Within ML-r²SCAN+rVV10, amorphous silicon zirconium hafnium oxide (Zr/(Si+Zr+Hf) = 0.31, Hf/(Si+Zr+Hf) = 0.31) (remark: a learned potential made the glass) is found to have an E of 102 GPa.
F substituting for Se (F(Se)) in In2GeSe (I-42d) (in the growth limit that most favours this defect) was studied in ML-r²SCAN+rVV10 with HSE06 band edges (remark: further charges may be stable), where its midgap formation energy equals 0.90 eV.
Al0.5Ti0.5O0.39N0.91 on a 4H-SiC substrate was studied in ML-r²SCAN with hybrid band edges (remark: a learned potential made the glass; this method failed a lab check), where its conduction band lineup (Al0.5Ti0.5O0.39N0.91 measured from 4H-SiC) equals -0.54 eV.
Within ML-r²SCAN, AlIn9Ga2Sb12 (Cm) is found to have an αV/3 at 300 K of 6.1 ppm/K.
a hexagonal Ru(0001) contact to cubic BeS(110) was studied in ML-r²SCAN+rVV10 with HSE06 band edges (remark: this method failed a lab check), where its n-type SBH equals 1.43 eV.
Within ML-HSE, the (100) facet of MgSrGe2Te4 (P-4m2) (from the bulk band edges) is found to have an ionisation energy of 4.95 eV.
Within ML-r²SCAN, Mn10CuBi5Te7 (Cm) is found to have a formation energy of -0.30 eV/atom.
Within ML-r²SCAN+rVV10 with HSE06 band edges, Sn(100) on ZnTiO3(10−14) (ilmenite structure) is found to have an n-type SBH of 1.05 eV.